Hf(0001)/single-layer HfSe2 contact / ML-r2SCAN+rVV10 with HSE06 band edges (remark: this method failed a lab check) / Schottky barrier height for electrons: 0.22 eV
InAlP2 in I-42d, point defect Ca_Al / an ML model of the study of a defect (r2SCAN, against HSE06's band edges, with one trapped carrier's self-interaction removed) (remark: further charges may be stable) / defect formation energy at mid-gap under the most favorable growth conditions: 1.96 eV
TiC(100)/single-layer BiOBr contact / ML-r2SCAN+rVV10 / work of adhesion W_adh for rigid separation: 0.33 J/m2
β-In0.5Al1.5O3–β-AlGaO3 heterointerface, coherently strained to (−201)-oriented β-Al0.25Ga1.75O3 / an ML model of a dielectric-dependent hybrid + SOC (remark: this method failed a lab check) / conduction band offset Ec(β-AlGaO3) − Ec(β-Al1.5In0.5O3): -0.12 eV
ZrGe2 on SiGe(110) / ML-r2SCAN with HSE06 band edges (remark: this method failed a lab check) / Schottky barrier height for electrons: 0.66 eV
hexagonal TaB2(0001) grown on fcc Cu(111), fit 4 / ML-r2SCAN+rVV10 (remark: this method failed a lab check) / work per unit area to separate the interface into two free surfaces: 4.44 J/m2
glassy GeAsTe (atomic ratio Ge:As:Te = 22:47:31) / ML-r2SCAN with HSE06's shift (remark: a learned potential made the glass; this method failed a lab check) / predicted E_Tauc: 0.63 eV
NiGeO2 in P2_1/c, point defect Se_O, in the growth that favours it most / ML-r2SCAN with HSE06 band edges (remark: further charges may be stable) / defect formation energy at mid-gap: 1.36 eV
Nb2AuIn in I4/mmm / ML-DFT (r2SCAN) / shear modulus: 48.8 GPa
Nb(110) on a MgWO4(010) (wolframite type) substrate / ML-r2SCAN+rVV10 with HSE06 band edges / Schottky barrier height for electrons: 0.51 eV
Si5O4Se6 in C2221 / ML-DFT (r2SCAN) / static dielectric constant: 4.72
BaMgZnSi2 in I-4m2 / ML-DFT (r2SCAN) / E_f: -0.37 eV atom⁻¹
Ca2Ge3O8 in C2/m / ML-DFT (r2SCAN) (remark: without LO-TO splitting) / highest-frequency Γ mode without LO–TO splitting: 732 cm-1
crystalline Y3MoN4/amorphous Al2O3 interface / ML-DFT (r2SCAN) (remark: a learned potential made the glass) / work of adhesion Wad for rigid separation: 2.13 J/m2
Pt3Tl on amorphous Al2O3 with 2 O/nm² between them / ML-DFT (r2SCAN) (remark: a learned potential made the glass; this method failed a lab check) / effective work function: 5.34 eV
fcc Al(100)/orthorhombic RuAs2(101) / ML-r2SCAN+rVV10 with HSE06 band edges (remark: this method failed a lab check) / Schottky barrier height for electrons: 0.42 eV
GaAs–Ge0.40625Si0.59375 heterointerface, coherently strained to (001)-oriented Si / ML-HSE06 + SOC (remark: this method failed a lab check) / conduction band offset Ec(Si0.59375Ge0.40625) − Ec(GaAs): -0.24 eV
Hf3O2N in P-3m1, (10-12) face / ML-DFT (r2SCAN) / E_surf: 1.33 J/m2
NaCoPtO4 in Pnma / ML-GW (G0W0@r2SCAN) / predicted E_gap: 1.84 eV
Te in Cmce, dilute point defect B_Te / ML-r2SCAN+rVV10 / E_sol relative to the pure solute element: 2.17 eV
Ni3V in P4/mmm / ML-DFT (r2SCAN) / B0: 232 GPa
tetragonal Sn(100) grown on monoclinic ZrS3(001) / ML-r2SCAN+rVV10 (remark: this method failed a lab check) / work per unit area to separate the interface into two free surfaces: 0.38 J/m2
glassy Si–Al–Ta–O (20.9 at.% Si, 7.4 at.% Al, 5.4 at.% Ta and 66.3 at.% O) / an ML model of a learned potential / mass density: 3.07 g/cm^3
Li2BiTaO6 in R3 / ML-DFT (r2SCAN) / mean κ_lat at 300 K with no phonon–isotope scattering (r2SCAN phonon BTE): 6.2 W/(m K)